Estimated by a model fitted to DFT

ML-HSE06 run on 4H-SiC, interstitial Cr next to interstitial O finished: stabilization energy of the pair in Cr_i(+1) + O_i(-2) → Cr_i–O_i(-1) = 1.83 eV
ML-HSE06 run on zinc-blende SiGe (space group F-43m), one B atom in place of a host Ge atom and interstitial Cr on neighbouring sites, an ordered alloy finished: binding energy for all-neutral constituents = 1.34 eV
estimated HSE06 run on rutile GeO2, V_Ge defect and one Cu atom in an interstitial position side by side finished: binding energy with the Fermi level at the conduction band's bottom = 3.93 eV
ML-predicted HSE06 run on beta-Ga2O3 (space group C2/m), interstitial Mn next to one F atom in place of a host O atom (remark: shallow levels aren't counted) finished: thermodynamic charge transition level (+2/+1) from the valence band = 3.12 eV
ML-HSE06 run on zinc-blende InP (space group F-43m), B on In's site next to Se on P's site finished: Fermi-level-dependent binding energy at the valence band's top = 0 eV
estimated r2SCAN run on zircon, ZrSiO4, Ag_int^0 finished: migration barrier = 0.06 eV
ML-estimated HSE06 run on monoclinic HfO2 (space group P21/c), empty Hf lattice site and a single K interstitial on neighbouring sites finished: energy lowering upon pairing, v_Hf(-2) + K_i(+1) → v_Hf–K_i(-1) = 3.04 eV
ML-predicted HSE06 run on litharge-type SnO, C at an O site paired with a P atom occupying a Sn site (remark: shallow levels aren't counted) finished: thermodynamic charge transition level (+5/+3) from the valence band = 0.07 eV
ML-estimated HSE06 run on ceria (CeO2), Cl occupying one O site paired with the B_Ce substitutional defect at nearest-neighbour distance finished: energy lowering upon pairing, B_Ce(-1) + Cl_O(+1) → B_Ce–Cl_O(0) = 1.62 eV
surrogate r2SCAN run on MoS2 (space group P63/mmc), interstitially diffusing P, q = -1, bulk 2H finished: diffusion barrier = 1.03 eV
surrogate HSE06 run on cubic diamond (C), As on C's site next to Ga on C's site finished: binding energy for all-neutral constituents = 3.94 eV
ML-HSE06 run on diamond-cubic Ge (space group Fd-3m), zinc in place of one germanium atom next to zinc substituting for germanium finished: binding energy (positive if they attract) (Zn_Ge(-2) + Zn_Ge(-2) + h⁺ → Zn_Ge–Zn_Ge(-3)) = -0.75 eV
ML-predicted HSE06 run on h-BN (space group P63/mmc), substitutional Ag on the B site paired with an extra H atom between lattice sites at nearest-neighbour distance finished: defect-pair binding energy for Ag_B(-2) + H_i(+1) → Ag_B–H_i(-1) = 4.53 eV
ML-predicted HSE06 run on Cu2O (space group Pn-3m), substitutional Ca on the Cu site next to Al substituting for Cu finished: binding energy of the pair in charge state +1 = 0.33 eV
surrogate HSE06 run on cubic Y2O3 (space group Ia-3), K on Y's site next to N on O's site finished: association energy for K_Y(-2) + N_O(+2) → K_Y–N_O(0) = 1.95 eV
ML-estimated HSE06 run on wurtzite ZnO, substitutional In on the Zn site paired with a single Cl interstitial at nearest-neighbour distance finished: binding energy evaluated at the valence band's top = -0.57 eV